Crystal	Space group	Functional	Result
CsCuPuS3	P3m1	ML-r2SCAN+rVV10 shifted to the HSE06 gap	refractive index n in the crystallographic c direction at λ = 589 nm 2.69
BiSeBr	P3m1	ML-HSE06 hybrid DFT	estimated min. direct gap (incl. SOC) 0.97 eV
Mg3NbOSb3	Pnma	ML-r2SCAN + SOC	conduction band spin splitting parameter α_c 0.0000 eV Å
Ga2NiP6Pt3	Cmc21	ML-r2SCAN meta-GGA	θ_D 380 K
Nb2MnRuIr2Al2	P-4m2	ML-r2SCAN meta-GGA	imaginary dielectric function ε_2 (interband only) at 1.25 eV 20.8
LaPt8Rh3	R3m	ML-r2SCAN meta-GGA	reflectance at 450 nm 62.3 %
Pnma LaYO3(110) on R-3m NaLuS2(10-14)	-	ML-r2SCAN+rVV10 with HSE06 band edges	CBO (LaYO3 − NaLuS2) 1.77 eV
Fm-3m Au(111)/Fm-3m Rb2O(111) interface	-	ML-r2SCAN+rVV10	interface dipole barrier 3.51 eV